These calculated values have been blurred a little, so none is exact

CdTe [F-43m], Mn migration by the interstitial mechanism, zinc-blende, charge +2, unpaired electrons: 5; approximate r2SCAN (remark: The lowest form's or the saddle's largest moves, in the smaller cell and then in HSE06, add up to over 0.8 Å, so HSE06's value is less sure); E_m (3D) 0.98 eV
BN [P63/mmc], O migration by the vacancy mechanism, hexagonal, on N's site, paired with a vacancy of N, charge +2; approximate HSE06 (remark: The guest and the vacancy have formal charges of one sign, so they may repel, and be kept together only by the definition; At the highest saddle the closed shell isn't the lowest electronic state); (0 0 1) in-plane migration barrier 6.23 eV
GeO2 [P3121], Pd migration by the interstitial mechanism, α-quartz, charge +2; approximate HSE06; [0 0 1] migration barrier 0.7 eV
bixbyite scandium oxide, migration of the S interstitial, 2- charge state; approximate r2SCAN (remark: In r2SCAN a form with the displaced host atom further from the guest, or the host further rearranged, lies up to 1.1 eV below the lowest compact form); E_m (3D) 1.58 eV
Al2O3 [R-3c], C migration by the interstitial mechanism, corundum, charge -2; approximate r2SCAN; E_m (3D) 2.2 eV
Mo (molybdenum), V(Mo)-mediated Pt(Mo) diffusion; approximate r2SCAN; E_m (3D) 0.95 eV
monoclinic hafnium oxide, migration of the S interstitial, 2- charge state; approximate r2SCAN (remark: r2SCAN's barrier changed by +0.62 eV from the smaller supercell to the larger, so it may not be converged in the cell's size; The r2SCAN search in 240 sites also met a path whose top is at only about 1.2 eV); (1 0 0) in-plane migration barrier 1.91 eV
fluorite-type calcium fluoride, V(Ca)-mediated Zn(Ca) diffusion, 2- charge state; approximate r2SCAN; E_m (3D) 1.15 eV
4H-silicon carbide, migration of the Ni interstitial, neutral charge state; approximate HSE06; (0 0 1) in-plane migration barrier 1.83 eV
TiN (titanium nitride), V(Ti)-mediated Al(Ti) diffusion; approximate r2SCAN (remark: The lowest form has the vacancy as far from the guest as the definition allows, so they may repel, and be kept together only by the definition); E_m (3D) 3.59 eV
GaN (gallium nitride), V(Ga)-mediated Si(Ga) diffusion, 2- charge state; approximate r2SCAN; (0 0 1) in-plane migration barrier 3.46 eV
α-quartz silica, migration of the P interstitial, 1+ charge state; approximate r2SCAN (remark: The lowest form's or the saddle's largest moves, in the smaller cell and then in HSE06, add up to over 0.8 Å, so HSE06's value is less sure); [0 0 1] migration barrier 0.64 eV
GaSb (gallium antimonide), migration of the Mn interstitial, 1+ charge state, unpaired electrons: 4; approximate r2SCAN; E_m (3D) 0.76 eV
Ag (silver), V(Ag)-mediated Si(Ag) diffusion; approximate r2SCAN; E_m (3D) 0.01 eV
orthorhombic nickel monosilicide, V(Ni)-mediated Zn(Ni) diffusion; approximate r2SCAN; [0 1 0] migration barrier 2.08 eV
ZnO (zinc oxide), migration of the Cu interstitial, 1+ charge state; approximate r2SCAN; (0 0 1) in-plane migration barrier 1.25 eV
InP (indium phosphide), migration of the C interstitial, 2+ charge state; approximate r2SCAN; E_m (3D) 1.03 eV
β-silicon nitride, migration of the Sn interstitial, neutral charge state; approximate r2SCAN; [0 0 1] migration barrier 0.62 eV
AlN (aluminum nitride), migration of the In interstitial, 1+ charge state; approximate r2SCAN (remark: r2SCAN's barrier changed by +0.47 eV from the smaller supercell to the larger, so it may not be converged in the cell's size); (0 0 1) in-plane migration barrier 0.26 eV
hcp cobalt, V(Co)-mediated Ge(Co) diffusion; approximate r2SCAN; E_m (3D) 0.44 eV
AlAs [F-43m], Se migration by the vacancy mechanism, zinc-blende, on As's site, paired with a vacancy of As, charge +2; approximate HSE06 (remark: The guest and the vacancy have formal charges of one sign, so they may repel, and be kept together only by the definition); E_m (3D) 2.54 eV
GaAs (gallium arsenide), migration of the W interstitial, neutral charge state; approximate HSE06 (remark: At the highest saddle the closed shell isn't the lowest electronic state; If the spin changes on the way, to 2 unpaired electrons, the barrier in r2SCAN in the smaller cell could be as low as 1.54 eV); E_m (3D) 1.96 eV
MgO [Fm-3m], C migration by the vacancy mechanism, rock-salt, on O's site, paired with a vacancy of O, charge 0, unpaired electrons: 2; approximate HSE06 (remark: If the spin changes on the way, to 0 unpaired electrons, the barrier in r2SCAN could be as low as 3.45 eV; If the spin changes on the way, to 0 unpaired electrons, the barrier in HSE06 could be as low as 3.22 eV); E_m (3D) 3.59 eV
zinc-blende boron arsenide, V(B)-mediated Hf(B) diffusion, 2- charge state; approximate r2SCAN (remark: In r2SCAN the search met a form with two or more host atoms on other elements' sites, 1.5 eV under the path's top; In r2SCAN, at the lowest form, the triplet lies only +0.37 eV from the closed shell before it relaxes, and it has a path only in the smaller cell); E_m (3D) 2.78 eV
ZnSe [F-43m], N migration by the interstitial mechanism, zinc-blende, charge 0, unpaired electrons: 1; approximate r2SCAN; E_m (3D) 0.71 eV
zircon-type ZrSiO4, V(O)-mediated S(O) diffusion, 2+ charge state; approximate r2SCAN; E_m (3D) 1.84 eV
ZrO2 [P21/c], Ga migration by the interstitial mechanism, monoclinic, charge +3; approximate r2SCAN; (1 0 0) in-plane migration barrier 2.27 eV
rock-salt tantalum carbide, V(Ta)-mediated Ge(Ta) diffusion; approximate r2SCAN (remark: The lowest form has the vacancy as far from the guest as the definition allows, so they may repel, and be kept together only by the definition); E_m (3D) 4.19 eV
Ga2O3 [C2/m], Br migration by the interstitial mechanism, β-phase, charge +1; approximate r2SCAN; [0 1 0] migration barrier 0.28 eV
orthorhombic disilicon dinitride oxide, migration of the P interstitial, 1+ charge state; approximate HSE06; [0 0 1] migration barrier 1.14 eV
BeO [P63mc], Sc migration by the vacancy mechanism, wurtzite, on Be's site, paired with a vacancy of Be, charge -1; approximate HSE06; (0 0 1) in-plane migration barrier 2.56 eV
ordered ferroelectric HZO, migration of the Co interstitial, neutral charge state, unpaired electrons: 1; approximate r2SCAN; [1 0 0] migration barrier 1.53 eV